Properties predicted by machine learning for known or invented materials (not simulated directly):

a-Te-S-As-Se (35 at.% S, 11 at.% As and 7 at.% Se, balance Te) | ML-r2SCAN meta-GGA (remark: a learned potential made the glass) | static dielectric constant: 20.9
amorphous As26Se70Te4 | ML-r2SCAN meta-GGA (remark: a learned potential made the glass) | static dielectric constant: 11.0
a-Ca-S-Si-Sb (20 at.% S, 10 at.% Si and 5 at.% Sb, balance Ca) | ML-r2SCAN meta-GGA (remark: a learned potential made the glass) | static dielectric constant: 14.5
a-SiB₀.₄₇₂C₁.₁₉₄N₀.₁₁₁ (mass density 2.850 g cm⁻³) | ML-r2SCAN meta-GGA (remark: a learned potential made the glass) | static dielectric constant: 12.9
amorphous aluminum silicon strontium oxide (Si/(Al+Si+Sr) = 0.22, Sr/(Al+Si+Sr) = 0.22) | ML-r2SCAN meta-GGA (remark: a learned potential made the glass) | static dielectric constant: 8.1
amorphous zirconium niobium hafnium oxide (Nb/(Zr+Nb+Hf) = 0.41, Hf/(Zr+Nb+Hf) = 0.04) | ML-r2SCAN meta-GGA (remark: a learned potential made the glass) | static dielectric constant: 23.4
a-BaTiON (23.8 at.% Ba, 21.1 at.% Ti, 33.6 at.% O and 21.5 at.% N) | ML-r2SCAN meta-GGA (remark: a learned potential made the glass) | static dielectric constant: 17.5
amorphous Ta92Sb8 oxide | ML-r2SCAN meta-GGA (remark: a learned potential made the glass) | static dielectric constant: 18.9
amorphous silicon zinc phosphorus lanthanum oxide (Zn/(Si+Zn+P+La) = 0.23, P/(Si+Zn+P+La) = 0.19, La/(Si+Zn+P+La) = 0.1) | ML-r2SCAN meta-GGA (remark: a learned potential made the glass) | static dielectric constant: 6.95
a-Se-Si-Sb (38 at.% Si and 16 at.% Sb, balance Se) | ML-r2SCAN meta-GGA (remark: a learned potential made the glass) | static dielectric constant: 10.3
a-Bi-Al-O (cation ratio Bi:Al = 50:50) | ML-r2SCAN meta-GGA (remark: a learned potential made the glass) | static dielectric constant: 16.9
amorphous Si73Ca20P7 oxide | ML-r2SCAN meta-GGA (remark: a learned potential made the glass) | static dielectric constant: 5.53
amorphous Si75H25 at 1.873 g/cm³ | ML-r2SCAN meta-GGA (remark: a learned potential made the glass) | static dielectric constant: 11.0
a-Ge-Se-S-As (26 at.% Se, 22 at.% S and 7 at.% As, balance Ge) | ML-r2SCAN meta-GGA (remark: a learned potential made the glass) | static dielectric constant: 16.8
amorphous silicon tantalum aluminum oxide (Ta/(Si+Ta+Al) = 0.39, Al/(Si+Ta+Al) = 0.09) | ML-r2SCAN meta-GGA (remark: a learned potential made the glass) | static dielectric constant: 7.6
amorphous hafnium boron titanium oxide (B/(Hf+B+Ti) = 0.38, Ti/(Hf+B+Ti) = 0.05) | ML-r2SCAN meta-GGA (remark: a learned potential made the glass) | static dielectric constant: 13.0
amorphous zinc boron oxide (B/(Zn+B) = 0.33) | ML-r2SCAN meta-GGA (remark: a learned potential made the glass) | static dielectric constant: 9.6
a-HfLaAlON (21.1 at.% Hf, 18 at.% La, 5.8 at.% Al, 9.4 at.% O and 45.7 at.% N) | ML-r2SCAN meta-GGA (remark: a learned potential made the glass) | static dielectric constant: 24.6
amorphous Si66Lu34 oxynitride with 20% N | ML-r2SCAN meta-GGA (remark: a learned potential made the glass) | static dielectric constant: 8.6
amorphous indium niobium oxide (In₀.₈₄Nb₀.₁₆O₁.₆₆) | ML-r2SCAN meta-GGA (remark: a learned potential made the glass) | static dielectric constant: 18.5
amorphous tellurium bismuth hafnium zirconium oxide (Bi/(Te+Bi+Hf+Zr) = 0.32, Hf/(Te+Bi+Hf+Zr) = 0.07, Zr/(Te+Bi+Hf+Zr) = 0.04) | ML-r2SCAN meta-GGA (remark: a learned potential made the glass) | static dielectric constant: 22.7
amorphous S71N29 at 2.320 g/cm³ | ML-r2SCAN meta-GGA (remark: a learned potential made the glass) | static dielectric constant: 6.69
amorphous Si17Nb5Se63S15 | ML-r2SCAN meta-GGA (remark: a learned potential made the glass) | static dielectric constant: 7.01
amorphous tin zinc aluminum hafnium oxide (Sn₀.₇₈Zn₀.₀₉Al₀.₀₈Hf₀.₀₅O₁.₈₇) | ML-r2SCAN meta-GGA (remark: a learned potential made the glass) | static dielectric constant: 14.5